Surrogate-model predictions

| Formula | Theory | Remark | Reversible work per unit area to separate the interface into two free surfaces [J/m^2] |
|---|---|---|---|
| Al (111) coating on Ti-terminated Ti3SiC2 (0001) (312 MAX structure) | surrogate r²SCAN+rVV10 | this method has passed no lab check, and failed one on pairs that react | 3.69 |